Values estimated by a neural network for real and hypothetical materials (not calculations)

Calculations on skutterudite RuSb3 with ML-G0W0 with spin-orbit coupling yield a predicted band-gap energy of 0.38 eV. With ML-r²SCAN+rVV10, we obtain for amorphous Se-Ge-Si (31 at.% Ge and 12 at.% Si, balance Se) (remark: a learned potential made the glass) a formation energy E_f of -0.22 eV/atom.